Task: estimate the ML-HSE06 result for BaTeAs2S11 [C2/c].
Answer: estimated min. direct gap 2.3 eV